Machine-learning estimates, not calculations

We ran surrogate r2SCAN+rVV10 on Pnma ZrGe(010) on Pnma NiGe(001) and found that its separation work is 2.7 J m⁻².